Surrogate-model predictions

## InGaAs2 [P-4m2], W migration by the interstitial mechanism, ordered zinc-blende, charge +4
estimated r2SCAN results
migration barrier: 1.44 eV

## Si, migration of the Br interstitial, 1- charge state
ML-estimated HSE06 results
migration barrier: 1.21 eV